| crystal | method | electron barrier [eV] |
|---|---|---|
| Cu (111) on a LaGaO3 (010) substrate | ML-r2SCAN+rVV10 with HSE06 band edges | 2.94 |
| Pb (111) on an Y2SiO5 (−111) substrate | ML-r2SCAN+rVV10 with HSE06 band edges | 2.93 |
| Cd (0001) on a SrMoO4 (001) substrate | ML-r2SCAN+rVV10 with HSE06 band edges | 0.78 |
| Pt3Sn (111) on an YF3 (010) substrate | ML-r2SCAN+rVV10 with HSE06 band edges | 4.38 |
| Ir (111) on a BiOCl (001) substrate | ML-r2SCAN+rVV10 with HSE06 band edges | 0.42 |
| Ga(010) on HfO2(100) (polar orthorhombic hafnia structure) | ML-r2SCAN+rVV10 with HSE06 band edges | 1.76 |
| Au(111) on KBr(110) (rock salt structure) | ML-r2SCAN+rVV10 with HSE06 band edges | 3.06 |
| Au (111) on a La2SiO5 (−101) substrate | ML-r2SCAN+rVV10 with HSE06 band edges | 3.69 |
| Be(0001) on LaScO3(010) (orthorhombic perovskite structure) | ML-r2SCAN+rVV10 with HSE06 band edges | 2.77 |
| Ir(001) on LiCl(001) (rock salt structure) | ML-r2SCAN+rVV10 with HSE06 band edges | 4.24 |
| Pt3Sn(111) on LaOCl(001) (matlockite structure) | ML-r2SCAN+rVV10 with HSE06 band edges | 2.45 |
| V (110) on a Li2SiO3 (100) substrate | ML-r2SCAN+rVV10 with HSE06 band edges | 1.98 |